Rough figures, taken from calculations and perturbed at random.

We report the approximate r²SCAN (Ansatz, on VASP's structure) segregation energy from the bulk for Al for Si in plane 2 (site 3, with 4 Si as neighbours) at a contact of amorphous Zr0.50Si0.50 on Si, sample 1 as about -0.56 eV.
The short answer is that the approximate r²SCAN (VASP, relaxed) segregation energy from the bulk for a substitutional selenium impurity at the a-Ti0.33(Si,Ge)0.67-on-Si0.5Ge0.5 contact (sample 3, atomic plane 3, Si site 1, first shell of 1 Ge and 3 Si) is about -0.5 eV.
Applied to a substitutional gallium impurity at the a-Ti0.33(Si,Ge)0.67-on-Si0.5Ge0.5 contact (sample 3, atomic plane 2, Si site 1, first shell of 2 Ge and 2 Si), approximate HSE06+SOC gives the segregation energy from the bulk as -0.1 eV.
In the approximate r²SCAN (VASP, relaxed) description of S for Si in plane 2 (site 4, with 4 Si as neighbours) at a contact of amorphous Ti0.33Si0.67 on Si, sample 4, the segregation energy from the bulk is -1.49 eV.
When P substituting for Ge in an amorphous Ti0.33(Si,Ge)0.67 contact film on Si0.5Ge0.5 (sample 3, site 3, 4 Ti and 2 Si neighbors) is treated with approximate HSE06+SOC, the segregation energy from the bulk is -1.35 eV.
What does approximate HSE06 (VASP, unrelaxed) give for the segregation energy from the bulk of the Sn-on-Si defect in atomic layer 3 (site 1, next to 4 Si atoms) of the Si/amorphous Ni0.50Si0.50 junction, sample 3? 0.20 eV.
If approximate r²SCAN (VASP, relaxed) is used for the a-Ti0.50Si0.50/Si contact with Si-site As in the film (wide sample #7, site #23, neighbors 7 × Ti, 2 × Si), the resulting segregation energy from the bulk is about -0.36 eV.
The segregation energy from the bulk that approximate r²SCAN (VASP, relaxed, cells: 2) assigns to the As_Si defect at film site 8 of Si/a-Ti0.50Si0.50 interface sample 1 (coordination environment: 7 Ti, 1 Si) is -1.40 eV.
Note that the approximate HSE06+SOC segregation energy from the bulk for the P-doped a-Ti0.50Si0.50/Si contact (wide-cell sample 5, dopant on Si site 4 in plane 3, with 4 Si neighbors) is -0.6 eV.
Result for the a-Ti0.50(Si,Ge)0.50/Si0.5Ge0.5 interface (sample 3) with B in a cavity of the amorphous film (site 2, no adjacent atoms), approximate r²SCAN (Ansatz, unrelaxed) level, segregation energy from the bulk: about 1.00 eV.
Within approximate HSE06+SOC, the segregation energy from the bulk for Al for Si in plane 1 (site 5, with 2 Ti and 3 Si as neighbours) at a contact of amorphous Ti0.50Si0.50 on Si, wide sample 9 comes to about -1.55 eV.
Approximate r²SCAN (Ansatz, unrelaxed) | the B-on-Ge defect in atomic layer 3 (site 3, next to 2 Ge and 2 Si atoms) of the Si0.5Ge0.5/amorphous Ti0.50(Si,Ge)0.50 junction, sample 1 | segregation energy from the bulk | -0.6 eV
Density functional theory with approximate HSE06+SOC puts the segregation energy from the bulk for an amorphous Ti0.50(Si,Ge)0.50 contact on Si0.5Ge0.5 (sample 9) with the Ge atom at site 4 of layer 1 (coordinated to 3 Ti, 2 Ge and 1 Si) replaced by Ga at -0.6 eV.
For the Sb-on-Si defect in atomic layer 3 (site 1, next to 4 Si atoms) of the Si/amorphous Ni0.50Si0.50 junction, sample 3, we find the approximate r²SCAN (VASP, relaxed, k points: 4, spin orbit: False) segregation energy from the bulk to be about -0.82 eV.
